Li4Ba6Mg2NF17 (P4/mmm)
functional: ML-hybrid DFT (HSE06)
estimated E_gap: 2.78 eV

K dissolved in Ti at 600 K
functional: ML-DFT (r2SCAN)
free energy of grain boundary segregation: -0.52 eV